crystal	space group	system	theory	remark	result
YPd₂P₂	No. 139	(101) slab	ML-r2SCAN	-	NH₃ adsorption energy (r2SCAN) -1.04 eV
LaNiPSb	No. 129	(001) slab	ML-r2SCAN	-	vacuum work function 4.90 eV
LuPO₄	No. 141	native oxygen interstitial (Oᵢ)	ML-DD-RSH-CAM	further charges may be stable	(1+/0) CTL above the VBM 2.30 eV
Nb₃BeB₅	No. 189	(112̄1) slab	ML-r2SCAN	-	γ_surf 2.45 J/m^2